Estimates for ideal, clean interfaces

Crystal; Method; Remark; Work of separation [J m⁻²]
Fm-3m Co2MnSi(111) on Cmcm HfTe5(010); ML-r2SCAN+rVV10; -; 1.89
P4/nmm BiOCl(001) on P-3m1 Pr2O3(0001); ML-r2SCAN+rVV10; -; 0.49
cubic ZrO₂(111) covered by L12 ScRh₃(111); ML-r2SCAN+rVV10; this method failed a lab check: work of separation; 1.61
cubic Pd₃Sn(110) covered by cubic FeCo(110); ML-r2SCAN+rVV10; -; 3.53
tetragonal Zr₂Si(001) covered by MgCu2-type ZrW₂(111); ML-r2SCAN+rVV10; -; 4.72
trigonal HfSe₂(0001) covered by cubic NaF(100); ML-r2SCAN+rVV10; -; 0.27
TiSi₂(010) (C49 type)–In(101) interface; ML-r2SCAN+rVV10; this method has passed no lab check, and failed one on pairs that react; 1.63
Im-3m W(100) on Fm-3m Co2MnSi(110); ML-r2SCAN+rVV10; -; 5.03